Machine-learning estimates, not calculations

Crystal; Case; Theory; Result
α-quartz SiO2; F_i defect directly beside one Be atom in place of a host Si atom; surrogate HSE06; binding energy of the pair in charge state -2 0.03 eV
c-BN; Cd_B-Ge_B pair; surrogate HSE06; pair binding energy for a Fermi level at mid-gap 0.45 eV